Surrogate-model predictions

When the carbon–chlorine complex (C_{i}–Cl_{Si}) in c-elemental silicon is calculated with ML-hybrid DFT (HSE06), the pair binding energy for Fermi level at the conduction band minimum (positive if bound) is 2.83 eV.
When the potassium–barium complex (K_{i}–Ba_{Hf}) in m-hafnium(IV) oxide is calculated with ML-estimated hybrid DFT (HSE06) (remark: shallow levels aren't counted), the (-/+) charge transition level below the CBM is 4.3 eV.
When the complex formed by a vanadium interstitial and a cobalt interstitial in diamond-cubic germanium (Fd-3m, #227) is calculated with estimated hybrid DFT (HSE06), the pair binding energy for Co_{i}^{+} + vanadium_{i}^{0} ⇌ (Co_{i}–vanadium_{i})^{+} (positive if bound) is 0.48 eV.
We ran ML-hybrid DFT (HSE06) on B on In's site next to Ga on P's site in zinc-blende InP (F-43m) and found that its pair binding energy for Fermi level at the conduction band minimum (positive if bound) is 0.35 eV.
We ran ML-predicted DFT (r2SCAN) on Fe_{i} diffusion in anatase titanium(IV) oxide (q=+2) and found that its migration barrier is 0.88 eV.
We ran ML-estimated hybrid DFT (HSE06) on the tin–manganese complex (Sn_{Si}–Mn_{Si}) in beta-trisilicon tetranitride and found that its pair binding energy for Fermi level at the valence band maximum (positive if bound) is 0.12 eV.
We ran estimated hybrid DFT (HSE06) on Be on Si's site next to a vacancy of N in Si2N2O (Cmc21) (remark: shallow levels aren't counted) and found that its (3-/2-) charge transition level above the VBM is 5.7 eV.
We ran ML-hybrid DFT (HSE06) on the vacancy–lithium complex (V_{O}–Li_{Al}) in α-aluminum(III) oxide (remark: shallow levels aren't counted) and found that its (2-/-) charge transition level above the VBM is 5.27 eV.
When the vacancy–selenium complex (V_{Zn}–Se_{O}) in InGaZnO4 (indium gallium zinc oxide) (P2/m, #10) (ordered arrangement of the alloy atoms) is calculated with surrogate hybrid DFT (HSE06), the pair binding energy for neutral defects (positive if bound) is 2.97 eV.
We ran ML-hybrid DFT (HSE06) on the tellurium–gold complex (Te_{C}–Au_{C}) in 4H-carborundum and found that its pair binding energy for Au_{C}^{-} + Te_{C}^{0} ⇌ (Au_{C}–Te_{C})^{-} (positive if bound) is 2.06 eV.
When Al on Si's site next to Be on Si's site in alpha-quartz SiO2 (P3221) is calculated with surrogate hybrid DFT (HSE06), the pair binding energy for neutral defects (positive if bound) is 1.42 eV.
We ran surrogate DFT (r2SCAN) on Zn_{i} diffusion in zinc blende aluminium arsenide (q=+2) and found that its migration barrier is 0.55 eV.
We ran ML-hybrid DFT (HSE06) on the hydrogen–iron complex (H_{i}–Fe_{i}) in wurtzite gallium mononitride and found that its pair binding energy for Fe_{i}^{+} + H_{i}^{+} ⇌ (Fe_{i}–H_{i})^{2+} (positive if bound) is -0.12 eV.
We ran surrogate hybrid DFT (HSE06) on the scandium–niobium complex (Sc_{W}–Nb_{W}) in 2H-tungsten(IV) selenide and found that its pair binding energy for Fermi level at the valence band maximum (positive if bound) is 0.56 eV.
We ran surrogate hybrid DFT (HSE06) on the vacancy–aluminum complex (V_{O}–Al_{Zr}) in HfZrO4 (hafnium zirconate) (Pc, #7) (ordered arrangement of the alloy atoms) and found that its pair binding energy for Al_{Zr}^{-} + V_{O}^{+} ⇌ (Al_{Zr}–V_{O})^{0} (positive if bound) is 0.7 eV.
We ran surrogate hybrid DFT (HSE06) on the calcium–aluminum complex (Ca_{Mo}–Al_{Mo}) in 2H-moly disulfide (remark: shallow levels aren't counted) and found that its (2-/-) charge transition level above the VBM is 0.57 eV.
When the fluorine–boron complex (F_{As}–B_{Ga}) in zinc blende gallium monoarsenide (F-43m, #216) is calculated with estimated hybrid DFT (HSE06), the pair binding energy for B_{Ga}^{0} + F_{As}^{0} ⇌ (B_{Ga}–F_{As})^{0} (positive if bound) is 0.47 eV.
When the zirconium–tantalum complex (Zr_{In}–Ta_{In}) in cubic diindium trioxide is calculated with ML-predicted hybrid DFT (HSE06), the pair binding energy for Ta_{In}^{2+} + Zr_{In}^{+} ⇌ (Ta_{In}–Zr_{In})^{3+} (positive if bound) is -0.57 eV.
When Ar_{i} diffusion in rhombohedral lithium metatantalate (q=0) is calculated with estimated DFT (r2SCAN), the migration barrier is 0.95 eV.
We ran surrogate DFT (r2SCAN) on Au migration by the interstitial mechanism in La2O3 (P-3m1) (hexagonal, charge +3) and found that its migration barrier is 1.44 eV.
We ran ML-hybrid DFT (HSE06) on the tin–selenium complex (Sn_{B}–Se_{N}) in h-boron nitride and found that its pair binding energy for Se_{N}^{+} + Sn_{B}^{0} ⇌ (Se_{N}–Sn_{B})^{+} (positive if bound) is 0.35 eV.
When the vacancy–indium complex (V_{O}–In_{Mg}) in MgO (magnesium monoxide) (Fm-3m, #225) is calculated with ML-hybrid DFT (HSE06), the pair binding energy for In_{Mg}^{0} + V_{O}^{0} ⇌ (In_{Mg}–V_{O})^{0} (positive if bound) is 1.44 eV.
When the vacancy–molybdenum complex (V_{Be}–Mo_{Be}) in wurtzite beryllium monoxide (P6_3mc, #186) is calculated with ML-estimated hybrid DFT (HSE06), the pair binding energy for neutral defects (positive if bound) is 8.47 eV.
When P on N's site next to interstitial N in wurtzite AlN (P63mc) is calculated with ML-predicted hybrid DFT (HSE06) (remark: shallow levels aren't counted), the (+/2+) charge transition level above the VBM is 1.66 eV.
We ran ML-estimated hybrid DFT (HSE06) on the hydrogen–platinum complex (H_{i}–Pt_{Ge}) in zinc blende SiGe (ordered arrangement of the alloy atoms) (remark: shallow levels aren't counted) and found that its (-/0) charge transition level above the VBM is 0.46 eV.
We ran estimated hybrid DFT (HSE06) on Cl on O's site next to interstitial Mn in rutile GeO2 (P42/mnm) (remark: shallow levels aren't counted) and found that its (+/2+) charge transition level above the VBM is 2.8 eV.
We ran surrogate hybrid DFT (HSE06) on the copper–strontium complex (Cu_{i}–Sr_{Zn}) in zinc blende ZnS and found that its pair binding energy for Sr_{Zn}^{0} + Cu_{i}^{2+} ⇌ (Sr_{Zn}–Cu_{i})^{2+} (positive if bound) is 0.19 eV.
When the manganese–copper complex (Mn_{Si}–Cu_{Hf}) in hafnon (hafnium(IV) silicate) is calculated with ML-estimated hybrid DFT (HSE06), the pair binding energy for Cu_{Hf}^{-} + Mn_{Si}^{0} ⇌ (Cu_{Hf}–Mn_{Si})^{-} (positive if bound) is 1.44 eV.
When the titanium–molybdenum complex (Ti_{Zr}–Mo_{Zr}) in monoclinic zirconium(IV) oxide (P2_1/c, #14) is calculated with estimated hybrid DFT (HSE06) (remark: shallow levels aren't counted), the (+/2+) charge transition level above the VBM is 2.81 eV.
We ran surrogate hybrid DFT (HSE06) on Se on P's site next to interstitial Na in zinc-blende GaP (F-43m) and found that its pair binding energy for Se_{P}^{+} + Na_{i}^{+} ⇌ (Se_{P}–Na_{i})^{2+} (positive if bound) is -0.42 eV.
We ran surrogate hybrid DFT (HSE06) on the nitrogen–nitrogen complex (N_{i}–N_{i}) in diamond (carbon) and found that its pair binding energy for neutral defects (positive if bound) is 4.15 eV.